Output of a DFT surrogate for real and hypothetical materials:

formula  symmetry  method  photon energy hν at the 10 per micron onset of direct absorption [eV]
FrRb(ClO4)2  #143  ML-r²SCAN shifted to the HSE06 gap  9.0
K4Bi3SbO12  R3  ML-r²SCAN shifted to the HSE06 gap  3.3
Li3Ca2USe6  #12  ML-r²SCAN shifted to the HSE06 gap  2.9
Sn18H14N2  #2  ML-r²SCAN+rVV10 shifted to the HSE06 gap  1.6